Surrogate-model predictions for real and hypothetical materials (not calculations)

Compound; Space group; Method; Phonon-limited resistivity at 300 K [μΩ cm]
AlCu₃O₆Rb₂; R3̄m, #166; ML-DFT-PBEsol; 56
C₂NOTi₈; I4/mmm, #139; ML-DFT-PBEsol; 43.4
B₂DyLi₂; I4/mmm, #139; ML-DFT (r2SCAN); 16.4
Au₅Ca; P6/mmm, #191; ML-PBEsol + spin-orbit coupling; 13.5
ZrMnGe2; Pbam; ML-DFT (r2SCAN); 106
Ca₆Fe₃Ga₃Ni₂Pa₂; R3̄m, #166; ML-DFT (r2SCAN); 98
CoSnTi₃; Pm3̄m, #221; ML-DFT (r2SCAN); 87
InRh₂Y; P6₃/mmc, #194; ML-PBEsol + spin-orbit coupling; 48